ML estimates for real and hypothetical materials:

| Compound | Symmetry | Functional | Bulk modulus [GPa] |
|---|---|---|---|
| Ce₃Rh₄Ge | I4/mmm | ML-DFT-r2SCAN | 117 |